Surrogate-model predictions

1. NbN(10-11) (P-6m2) on an YGe3(010) (Cmcm) substrate: ML-r2SCAN+rVV10 separation work 3.4 J/m2